Surrogate-model predictions

[estimated DFT-HSE06] monoclinic HfO2 (P21/c), Nb on Hf's site next to interstitial Cu (remark: shallow levels aren't counted): (+3/+2) CTL above the VBM = 2.08 eV